| formula | symmetry | functional | electron band mass [m₀] |
|---|---|---|---|
| C18H32CuN2O16 | No. 2 | ML-r2SCAN+rVV10 | 20.4 |
| Cl6InThTl | No. 163 | ML-r2SCAN+rVV10 | 14.6 |
| Ca3K2PaSe6 | No. 12 | ML-r2SCAN+rVV10 | 4.8 |
| AgGeLiNaPS5 | No. 1 | ML-r²SCAN | 0.96 |